# Neural-network predictions for real and hypothetical materials

SiGe channel with an a-LaO1.29N0.14 dielectric
functional: ML-r2SCAN with hybrid band edges
remark: a learned potential made the glass; this method failed a lab check
conduction band offset (CBO, La1O1.29N0.14 relative to SiGe): 1.63 eV

GaN channel with an a-Ta0.7Ca0.3O2.05 dielectric
functional: ML-r2SCAN with hybrid band edges
remark: a learned potential made the glass; this method failed a lab check
conduction band offset (CBO, Ta0.7Ca0.3O2.05 relative to GaN): 1.67 eV

GaN channel with an a-La0.7P0.3O1.8 dielectric
functional: ML-r2SCAN with hybrid band edges
remark: a learned potential made the glass; this method failed a lab check
conduction band offset (CBO, La0.7P0.3O1.8 relative to GaN): 2.68 eV

amorphous CaO on InAs
functional: ML-r2SCAN with hybrid band edges
remark: a learned potential made the glass; this method failed a lab check
conduction band offset (CBO, CaO relative to InAs): 2.76 eV

GaSb channel with an a-Al0.8La0.2O1.5 dielectric
functional: ML-r2SCAN with hybrid band edges
remark: a learned potential made the glass; this method failed a lab check
conduction band offset (CBO, Al0.8La0.2O1.5 relative to GaSb): 2.50 eV

InGaAs2 channel with an a-Al0.8Sr0.2O1.4 dielectric
functional: ML-r2SCAN with hybrid band edges
remark: a learned potential made the glass; this method failed a lab check
conduction band offset (CBO, Al0.8Sr0.2O1.4 relative to InGaAs2): 2.98 eV

WSe2 monolayer channel with an a-Er0.6Ta0.4O1.9 dielectric
functional: ML-r2SCAN with hybrid band edges
remark: a learned potential made the glass; this method failed a lab check; 4f levels left out
conduction band offset (CBO, Er0.6Ta0.4O1.9 relative to WSe2): 1.67 eV

MoS2 monolayer channel with an a-Ti0.9Sn0.1O2 dielectric
functional: ML-r2SCAN with hybrid band edges
remark: a learned potential made the glass; this method failed a lab check
conduction band offset (CBO, Ti0.9Sn0.1O2 relative to MoS2): 0.41 eV

GaN channel with an a-Zr0.7Al0.3O1.13N0.48 dielectric
functional: ML-r2SCAN with hybrid band edges
remark: a learned potential made the glass; this method failed a lab check
conduction band offset (CBO, Zr0.7Al0.3O1.13N0.48 relative to GaN): 0.91 eV

GaSb channel with an a-B2Hf2O7 dielectric
functional: ML-r2SCAN with hybrid band edges
remark: a learned potential made the glass; this method failed a lab check
conduction band offset (CBO, B2Hf2O7 relative to GaSb): 2.88 eV

GaN channel with an a-P0.7Si0.3O2.35 dielectric
functional: ML-r2SCAN with hybrid band edges
remark: a learned potential made the glass; this method failed a lab check
conduction band offset (CBO, P0.7Si0.3O2.35 relative to GaN): 4.69 eV

SiGe channel with an a-Sn0.6Al0.4O1.8 dielectric
functional: ML-r2SCAN with hybrid band edges
remark: a learned potential made the glass; this method failed a lab check
conduction band offset (CBO, Sn0.6Al0.4O1.8 relative to SiGe): -0.53 eV

GaN channel with an a-Er0.7Al0.3O0.91N0.39 dielectric
functional: ML-r2SCAN with hybrid band edges
remark: a learned potential made the glass; this method failed a lab check; 4f levels left out
conduction band offset (CBO, Er0.7Al0.3O0.91N0.39 relative to GaN): 1.18 eV

amorphous In0.6Ta0.4O1.9 on GaN
functional: ML-r2SCAN with hybrid band edges
remark: a learned potential made the glass; this method failed a lab check
conduction band offset (CBO, In0.6Ta0.4O1.9 relative to GaN): -0.13 eV

MoS2 monolayer channel with an a-Ge0.6Er0.4O1.8 dielectric
functional: ML-r2SCAN with hybrid band edges
remark: a learned potential made the glass; this method failed a lab check; 4f levels left out
conduction band offset (CBO, Ge0.6Er0.4O1.8 relative to MoS2): 1.47 eV

amorphous Al0.9La0.1O1.5 on Si
functional: ML-r2SCAN with hybrid band edges
remark: a learned potential made the glass; this method failed a lab check
conduction band offset (CBO, Al0.9La0.1O1.5 relative to Si): 1.74 eV

GaN channel with an a-Ge2Ho2O7 dielectric
functional: ML-r2SCAN with hybrid band edges
remark: a learned potential made the glass; this method failed a lab check; 4f levels left out
conduction band offset (CBO, Ge2Ho2O7 relative to GaN): 1.35 eV

InP channel with an a-GaScO3 dielectric
functional: ML-r2SCAN with hybrid band edges
remark: a learned potential made the glass; this method failed a lab check
conduction band offset (CBO, GaScO3 relative to InP): 1.75 eV

In2AsP channel with an a-Zr2Er2O7 dielectric
functional: ML-r2SCAN with hybrid band edges
remark: a learned potential made the glass; this method failed a lab check; 4f levels left out
conduction band offset (CBO, Zr2Er2O7 relative to In2AsP): 2.77 eV

4H-SiC channel with an a-SiTe1.45N0.36 dielectric
functional: ML-r2SCAN with hybrid band edges
remark: a learned potential made the glass; this method failed a lab check
conduction band offset (CBO, Si1Te1.45N0.36 relative to 4H-SiC): 0.69 eV

InGaAs2 channel with an a-Lu0.7Si0.3O1.65 dielectric
functional: ML-r2SCAN with hybrid band edges
remark: a learned potential made the glass; this method failed a lab check
conduction band offset (CBO, Lu0.7Si0.3O1.65 relative to InGaAs2): 3.19 eV

amorphous Sr0.6Zr0.4O1.4 on SiGe
functional: ML-r2SCAN with hybrid band edges, after melting in r2SCAN
remark: this method failed a lab check
conduction band offset (CBO, Sr0.6Zr0.4O1.4 relative to SiGe): 1.79 eV

amorphous Sn0.6Ti0.4O2 on GaP
functional: ML-r2SCAN with hybrid band edges
remark: a learned potential made the glass; this method failed a lab check
conduction band offset (CBO, Sn0.6Ti0.4O2 relative to GaP): -0.44 eV

GaN channel with an a-Al0.9Sr0.1O0.88N0.38 dielectric
functional: ML-r2SCAN with hybrid band edges
remark: a learned potential made the glass; this method failed a lab check
conduction band offset (CBO, Al0.9Sr0.1O0.88N0.38 relative to GaN): 1.96 eV